crystal  space group  case  functional  remark  result
orthorhombic InGaN2(010) [wurtzite (10-10)]/trigonal SrZn2As2(0001)  -  -  ML-r2SCAN+rVV10 with HSE06 band edges  -  ΔEv (film relative to the substrate) -1.21 eV
rhombohedral Sr7Hf(BO3)6  R-3, no. 148  substitutional P on the O site (P_O)  ML-DFT-HSE06  further charges may be stable  charge-state transition level (0/−1) referenced to the VBM 3.06 eV